Q: What does ML-r2SCAN give for the (111) surface of K3YIn4 in P4/mmm?
A: The surface energy is 0.41 J/m2.

Task: estimate the ML-r2SCAN result for the (111) facet of Cr3NiB6 in Amm2, orthorhombic.
Answer: surface energy 2.12 J/m2

Task: estimate the ML-r2SCAN result for the (130) facet of Sn3IrZn2 in Cmmm, orthorhombic.
Answer: surface energy 0.76 J/m2

Q: What does ML-r²SCAN+rVV10 give for the (130) facet of SnBiPd10C6 in C2, monoclinic?
A: The surface energy is 1.22 J/m2.

Task: estimate the ML-r²SCAN+rVV10 result for the (01-11) facet of Cr2Cd2O in P-3m1, trigonal.
Answer: surface energy 1.11 J/m2

Q: What does ML-r2SCAN give for the (201) surface of MnNi2 in C2/m?
A: The surface energy is 2.18 J/m2.

Task: estimate the ML-r2SCAN result for the (100) facet of YMg7Zn5 in Imm2, orthorhombic.
Answer: surface energy 0.98 J/m2

Q: What does ML-r²SCAN+rVV10 give for the (12-32) surface of KVBr6 in R-3?
A: The surface energy is 0.21 J/m2.